AgCNH2O2 (I-42d) was studied in ML-DFT (r2SCAN), where its average LO phonon energy equals 27 meV.
orthorhombic As₂O₆S (P2₁2₁2) was studied in ML-r2SCAN+rVV10 and r2SCAN, where its average LO phonon energy equals 58 meV.
Within ML-DFT (r2SCAN), YbO2 (I4/mmm) is found to have an average LO phonon energy of 55 meV.
orthorhombic potassium gold vanadium sulfide K₂AuVS₄ (Fddd) was studied in ML-r2SCAN+rVV10 and r2SCAN, where its average LO phonon energy equals 19 meV.
Within ML-DFT (r2SCAN), rhombohedral strontium calcium beryllium sulfide SrCa₃BeS₆ (R3) is found to have an average LO phonon energy of 36 meV.
Within ML-DFT (r2SCAN), orthorhombic nickel zirconium oxide NiZrO₃ (Imma) is found to have an average LO phonon energy of 67 meV.
Within ML-DFT (r2SCAN), orthorhombic calcium hafnium oxide Ca₂HfO₄ (Pbca) is found to have an average LO phonon energy of 70 meV.
Within ML-DFT (r2SCAN), monoclinic Zn₂Te₂O₇ (Cm) is found to have an average LO phonon energy of 50 meV.
Within ML-DFT (r2SCAN), orthorhombic strontium hafnium oxide Sr₂HfO₄ (Pbca) is found to have an average LO phonon energy of 62 meV.
ZnHfN2 (P63/mmc) was studied in ML-DFT (r2SCAN), where its average LO phonon energy equals 66 meV.
filled skutterudite Fe₄NpP₁₂ was studied in ML-DFT (r2SCAN), where its average LO phonon energy equals 40 meV.
Within ML-r2SCAN+rVV10 and r2SCAN, trigonal SrBr₂·6H₂O (P321) is found to have an average LO phonon energy of 45 meV.
Li2CdCl4 (I4/mmm) was studied in ML-r2SCAN+rVV10 and r2SCAN, where its average LO phonon energy equals 33 meV.
monoclinic KHC₃O₂ (P2₁/c) was studied in ML-DFT (r2SCAN), where its average LO phonon energy equals 33 meV.
Within ML-r2SCAN+rVV10 and r2SCAN, orthorhombic AsTaO₄ (Pnma) is found to have an average LO phonon energy of 70 meV.
orthorhombic InBa₃As₄Se₁₂ (Pcca) was studied in ML-r2SCAN+rVV10 and r2SCAN, where its average LO phonon energy equals 17 meV.
ZnIn4P4Se (R3m) was studied in ML-r2SCAN+rVV10 and r2SCAN, where its average LO phonon energy equals 35 meV.
cubic strontium scandium selenide SrSc₂Se₄ (Fd3̄m) was studied in ML-DFT (r2SCAN), where its average LO phonon energy equals 32 meV.
Within ML-DFT (r2SCAN), orthorhombic niobium oxide Nb₂O₅ (Pbam) is found to have an average LO phonon energy of 84 meV.
Within ML-DFT (r2SCAN), tetragonal strontium bismuth oxide Sr₁₃Bi₆O₄ (P4̄m2) is found to have an average LO phonon energy of 23 meV.
Within ML-DFT (r2SCAN), orthorhombic Bi₂Ga₆Ca₂SrBaO₁₈ (Amm2) is found to have an average LO phonon energy of 53 meV.
triclinic francium rubidium barium fluoride FrRb₂Ba₃F₉ (P1̄) was studied in ML-DFT (r2SCAN), where its average LO phonon energy equals 34 meV.
RuSbTe (P21/c) was studied in ML-DFT (r2SCAN), where its average LO phonon energy equals 29 meV.
BiSbTe2Se (R3m) was studied in ML-r2SCAN+rVV10 and r2SCAN, where its average LO phonon energy equals 17 meV.
Within ML-r2SCAN+rVV10 and r2SCAN, tetragonal magnesium cadmium tin arsenide MgCdSn₂As₄ (I4̄) is found to have an average LO phonon energy of 28 meV.
Nb3O7Br (Cm) was studied in ML-DFT (r2SCAN), where its average LO phonon energy equals 76 meV.
Within ML-DFT (r2SCAN), triclinic SrZn₂Sb₂O₈ (P1̄) is found to have an average LO phonon energy of 50 meV.
Within ML-DFT (r2SCAN), Li8TiO6 (R-3) is found to have an average LO phonon energy of 86 meV.
monazite TbPO₄ was studied in ML-DFT (r2SCAN), where its average LO phonon energy equals 59 meV.
tetragonal palladium indium scandium oxide PdIn₆Sc₂O₈ (P4̄) was studied in ML-DFT (r2SCAN), where its average LO phonon energy equals 53 meV.
TlHCl2 (I4/mcm) was studied in ML-r2SCAN+rVV10 and r2SCAN, where its average LO phonon energy equals 22 meV.
monoclinic SnKCsSeS₂ (C2/m) was studied in ML-r2SCAN+rVV10 and r2SCAN, where its average LO phonon energy equals 19 meV.